Values estimated by a neural network for materials that may not exist.

When glassy Ge34As32S34 is calculated with ML-r2SCAN with HSE06's shift (remark: a learned potential made the glass; this method failed a lab check), the estimated Tauc gap is 0.98 eV.

When CdO8V4(100) surface (Imm2, No. 44) is calculated with ML-RPBE, the adsorption energy of O by RPBE is 0.17 eV.

We ran ML-HSE06 + spin-orbit coupling on In0.1875Al0.8125As/Cd0.4375Mg0.5625Se on InP(001) (remark: this method failed a lab check) and found that its electron barrier from the first layer into the second is -0.41 eV.

When amorphous Si48Zr29Na23 oxide is calculated with ML-r2SCAN+rVV10 (remark: a learned potential made the glass), the Young's modulus is 70 GPa.

We ran ML-DFT-r2SCAN on the Gd–O antisite pair in Au3GdO6 (P63mc, No. 186) (charge: 0) and found that its energy to exchange two nearby atoms is 8.32 eV.

We ran ML-r2SCAN+rVV10 on ζ-Fe2N-type Mo2C(101) with an Y(0001) overlayer (remark: this method failed a lab check) and found that its work of separation is 3.66 J/m².

When Mn replacing Si (Mn_{Si}) in silicon diselenide (P21/c, No. 14) (at the chemical potential limit most favorable to the defect) is calculated with ML-r2SCAN+rVV10 with HSE06 band edges (remark: further charges may be stable), the formation energy with Fermi level in mid gap is 0.81 eV.

We ran ML-DFT-r2SCAN on the MoIr/Cd2SeTe(001) interface and found that its interface energy is 1.45 J/m².